Approximate values from a learned model (not first-principles results)

With ML-r2SCAN+U, we obtain for Mn3O11TiZn3 [P-1] a shear modulus μ of 68 GPa.
Calculations on Cl6NpSc2 [P4_2/mnm] with ML-r2SCAN+U yield a formation energy from the elements of -2.22 eV per atom.
Calculations on SnO(001)/ThOS(001) with ML-r2SCAN+rVV10 with HSE06 band edges yield a valence band discontinuity ΔEv (positive if higher in SnO) of 1.78 eV.
With ML-r²SCAN, we obtain for the (011) surface of CaNb2O11P2 [C2/c] a surface energy σ of 0.84 J/m2.
With ML-r²SCAN, we obtain for the Ir_La–La_Ir double antisite in IrLa3Si2 [Pnma] (charge: 0) a close anti-site pair energy of 4.20 eV.
Calculations on the Au_C–C_Au double antisite in C14H20AuNS [P-1] (charge: 0) with ML-r²SCAN yield a close anti-site pair energy of 2.62 eV.
With ML-r2SCAN+rVV10 with HSE06 band edges, we obtain for Fm-3m K2Te(111) on P63/m Si3N4(0001) a valence band discontinuity ΔEv (positive if higher in K2Te) of -0.31 eV.
Calculations on Al11As2Fe12Ni5 [R-3c] with ML-r²SCAN yield an estimated band gap of 0.00 eV.